Estimated by a model fitted to DFT

ML-estimated HSE06 gives La on Hf's site next to interstitial Li in HfZrO4 (Pc) (an ordered alloy) an E_b (neutral pair from neutral constituents, energy released on pairing) of 4.79 eV.
ML-predicted r²SCAN predicts that Al migration by the interstitial mechanism in InP (F-43m) (zinc-blende, charge +1) has a migration barrier of 1.27 eV.
surrogate HSE06 predicts that Na on Cu's site next to Sc on Cu's site in Cu2O (Pn-3m) has an E_b (neutral pair from neutral constituents, energy released on pairing) of 0.13 eV.
ML-estimated r²SCAN predicts that Va_{Si}-mediated Cd_{Si} diffusion in fluorite-type cobalt disilicide has a migration barrier of 1.92 eV.
estimated HSE06 gives germanium replacing aluminum complexed with beryllium replacing aluminum (Ge_{Al}–Be_{Al}) in corundum (alumina) an E_b (neutral pair from neutral constituents, energy released on pairing) of 5.48 eV.
surrogate r²SCAN predicts that Nb migration by the vacancy mechanism in ZnO (P63mc) (wurtzite, on Zn's site, paired with a vacancy of Zn, charge +1) has a migration barrier of 1.71 eV.
surrogate HSE06 gives B on Si's site next to interstitial Be in 3C-SiC (F-43m) an E_b (Fermi level in the middle of the gap, energy released on pairing) of 2.68 eV.
estimated r²SCAN gives diffusion of iridium-site bismuth via iridium vacancies in iridium (Fm-3m) (fcc) a migration barrier of 2.64 eV.
surrogate HSE06 predicts that strontium replacing hafnium complexed with molybdenum replacing hafnium (Sr_{Hf}–Mo_{Hf}) in monoclinic hafnium oxide (remark: shallow levels aren't counted) has a trap level E_t − E_v (2−/3−) of 5.08 eV.
surrogate HSE06 predicts that interstitial C next to interstitial Mn in diamond cubic Si (Fd-3m) has an E_b (neutral pair from neutral constituents, energy released on pairing) of 2.25 eV.
ML-r²SCAN gives Ca migration by the vacancy mechanism in Ti (P63/mmc) (hcp, on Ti's site, paired with a vacancy of Ti) a migration barrier of 0.9 eV.
ML-HSE06 predicts that Cl on Se's site next to interstitial Cu in 2H-WSe2 (P63/mmc) has an E_b (Cl_{Se}× + Cu_{i}• ⇌ (Cl_{Se}-Cu_{i})•, energy released on pairing) of 0.1 eV.